All results below come from a machine-learned surrogate that estimates what the named method would give; none is a calculation or measurement. Some random noise has been added.

Surrogate r2SCAN | a single C atom replacing Si where K meets Si(100) (remark: an idealized interface) | segregation energy (best interface site versus semiconductor bulk, negative values favour pile-up) | -0.3 eV
The surrogate HSE06 number for the binding energy (positive if they attract) (between neutral defects) of a pair made of a beryllium monovacancy and copper at the beryllium position (VBe–CuBe) in wurtzite BeO is 1.9 eV.
Evaluating the solute segregation energy (energy with the dopant at its preferred interface site less that with it in the semiconductor) for an interstitial O atom located at the Ge(100)/YSb (rock salt) boundary (remark: an idealized interface) with surrogate r2SCAN gives -2.7 eV.
[surrogate HSE06] The binding energy (positive if they attract) (between neutral defects) for Zn on Si's site next to interstitial Pd in zinc-blende SiGe (F-43m, an ordered alloy) is 1.8 eV.
The solute segregation energy (energy with the dopant at its preferred interface site less that with it in the semiconductor) obtained with surrogate r2SCAN for Zn at a site normally held by Si at the interface between Ag (fcc) and Si(110) (remark: an idealized interface) is -1.4 eV.
Method: surrogate r2SCAN; property: segregation energy (best interface site versus semiconductor bulk, negative values favour pile-up); structure: Sb on a host lattice site placed at the NbSi2-on-SiGe(110) interface (remark: an idealized interface); value: -0.99 eV.
This section concerns the Br_Si–Cd_Ge center in zinc-blende SiGe (an ordered alloy), whose E_bind for neutral pair from neutral constituents (positive = bound) in surrogate HSE06 is 2.69 eV.
Within the surrogate r2SCAN approximation, the relaxed separation energy per unit area for the Pd(111)/baddeleyite-type HfO2(111) interface after the addition of 3.1e14 Cr atoms per square centimetre (remark: not checked against measurements) takes the value 1.0 J m-2.
